Machine-learning estimates, not calculations

Ag(111) on Al-ended AlB2(0001) (aluminium diboride structure) by ML-r2SCAN+rVV10 (remark: this method has passed no lab check, and failed one on pairs that react) => work of interfacial separation per unit area 2.17 J m⁻²
arsenic (0001) (R-3m)/hafnium disulfide (0001) (P-3m1) by ML-r2SCAN+rVV10 (remark: this method failed a lab check: work of separation) => interface separation energy 0.36 J m⁻²